Estimated by a model fitted to DFT

## rhombohedral Bi (0001)/hexagonal Hf5Ge3 (10-11)
ML-estimated r²SCAN+rVV10 results
work of separation (WoS): 1.45 J/m²

## cubic Ir (111)/cubic Ag (110)
ML-estimated r²SCAN+rVV10 results
work of separation (WoS): 2.92 J/m²

## cubic Fe (110)/hexagonal CaIn2P2 (10-10)
ML-estimated r²SCAN+rVV10 results
remark: this method failed a lab check: work of separation
work of separation (WoS): 1.91 J/m²

## P63/mmc Zr(10-10) on Pnnm RuAs2(001)
ML-estimated r²SCAN+rVV10 results
remark: this method failed a lab check: work of separation
work of separation (WoS): 4.26 J/m²

## cubic ScPd3 (100)/orthorhombic V2B3 (010)
ML-estimated r²SCAN+rVV10 results
work of separation (WoS): 3.93 J/m²

## Y (0001) on a Ta2O5 (111) (B-type pentoxide type) substrate
ML-estimated r²SCAN+rVV10 results
remark: this method failed a lab check: a work of adhesion's change between two substrates
interfacial cleavage energy: 2.67 J/m²

## I-42d CdSnAs2(100) on F-43m TiCoSb(110)
ML-estimated r²SCAN+rVV10 results
work of separation (WoS): 1.69 J/m²

## I41md NbAs(103) on Fm-3m SnTe(111)
ML-estimated r²SCAN+rVV10 results
remark: this method failed a lab check: work of separation
work of separation (WoS): 0.82 J/m²

## hexagonal TiSe (10-10)/cubic ScPt3 (110)
ML-estimated r²SCAN+rVV10 results
work of separation (WoS): 2.74 J/m²

## hexagonal Ti2AlC (0001)/hexagonal Tl (10-11)
ML-estimated r²SCAN+rVV10 results
work of separation (WoS): 2.41 J/m²

## Immm CsO(010) on P-3m1 CaCd2P2(0001)
ML-estimated r²SCAN+rVV10 results
work of separation (WoS): 0.64 J/m²

## cubic Pt (111)/hexagonal YbSi2 (10-11)
ML-estimated r²SCAN+rVV10 results
work of separation (WoS): 4.06 J/m²

## cubic ZrRh3 (110)/hexagonal Ti2GaN (0001)
ML-estimated r²SCAN+rVV10 results
work of separation (WoS): 5.42 J/m²

## trigonal BaMg2Bi2 (10-11)/tetragonal Sr4As2O (001)
ML-estimated r²SCAN+rVV10 results
work of separation (WoS): 0.91 J/m²

## cubic SiGe (110)/orthorhombic FeSe2 (101)
ML-estimated r²SCAN+rVV10 results
work of separation (WoS): 1.5 J/m²

## trigonal GaAsO4 (01-12)/trigonal GeO2 (10-11)
ML-estimated r²SCAN+rVV10 results
work of separation (WoS): 2.32 J/m²

## hexagonal VB2 (10-12)/tetragonal Ga2Te5 (121)
ML-estimated r²SCAN+rVV10 results
remark: this method failed a lab check: work of separation
work of separation (WoS): 2.22 J/m²

## W (111) (Im-3m)/hexagonal Pt2Si3 (0001)
ML-estimated r²SCAN+rVV10 results
work of separation (WoS): 4.32 J/m²

## cubic NiMnSb (111)/hexagonal NbN (10-10)
ML-estimated r²SCAN+rVV10 results
work of separation (WoS): 2.73 J/m²

## cubic TmIn3 (110)/hexagonal Zr5Si3 (10-10)
ML-estimated r²SCAN+rVV10 results
work of separation (WoS): 2.83 J/m²

## cubic Nb3Au (110)/cubic GaSb (110)
ML-estimated r²SCAN+rVV10 results
remark: this method failed a lab check: work of separation
work of separation (WoS): 2.71 J/m²

## orthorhombic Zn2SnO4 (101) [spinel (111)]/orthorhombic CaH2 (001)
ML-estimated r²SCAN+rVV10 results
work of separation (WoS): 1.93 J/m²

## orthorhombic Y3Ge5 (001)/hexagonal BaAg5 (10-10)
ML-estimated r²SCAN+rVV10 results
work of separation (WoS): 1.5 J/m²

## cubic Y2C3 (100)/HfO2 (010) (Pbca)
ML-estimated r²SCAN+rVV10 results
remark: this method failed a lab check: work of separation
work of separation (WoS): 2.06 J/m²